Surrogate-model predictions

[ML-predicted HSE06] monoclinic HfO2, N-on-O substitution with one N atom in place of a host O atom as its nearest neighbour: binding energy (positive if they attract) (N_O(0) + N_O(+2) → N_O–N_O(+2)) = 3.17 eV